Properties predicted by machine learning for known or invented materials (not simulated directly):

Calculations on Rb4OsO4 (C2/m) with ML-r2SCAN+SOC yield a conduction spin splitting of 0 meV.

Calculations on Al2Se2S (I41md) with ML-r2SCAN+SOC yield a conduction spin splitting coefficient α of 0.085 eV Å.

Calculations on barium gallate (BaGa2O4) (P21/c) with ML-r2SCAN yield an isochoric specific heat at 298 K of 0.40 J/(g K).

Calculations on NaTlSi2O6 (C2/c) with ML-HSE06 yield a reflectance below the gap of 0.07.

Calculations on NiTi6N4 (Cmcm) with ML-r2SCAN yield a reflectance (450 nm) of 47 %.

Calculations on intermetallic MoPt31 (I4/mmm) with ML-r2SCAN yield a size of the spin polarisation at Fermi level of 5 %.

Calculations on Sr12CaZnPd10Au (P3m1) with ML-r2SCAN yield an elastic constant (C13) of 26 GPa.

With ML-r2SCAN+rVV10, we obtain for intermetallic AuBiSn (C2) a states at Fermi level of 0.16 per eV per atom.